Mn2Ru3Ag (P4/mmm) by ML-r2SCAN meta-GGA => universal elastic anisotropy index 0.79
Ce2TiGa4Ge2Pb2 (P1) by ML-r2SCAN meta-GGA => universal elastic anisotropy index 0.70
NiZn3Cr2(GaO4)6 (P1) by ML-r²SCAN+U => universal elastic anisotropy index 0.73
LiSr2Te (Fm-3m) by ML-r2SCAN meta-GGA => universal elastic anisotropy index 0.91
Ca4Co5CuGe8Os (R3m) by ML-r2SCAN meta-GGA => universal elastic anisotropy index 0.244
BaSn2S5 (Fd-3m) by ML-r²SCAN+rVV10 => universal elastic anisotropy index 0.36
BaSrGeRh (R3m) by ML-r²SCAN+rVV10 => universal elastic anisotropy index 7.6
ScMg3Ag (Pnma) by ML-r2SCAN meta-GGA => universal elastic anisotropy index 2.46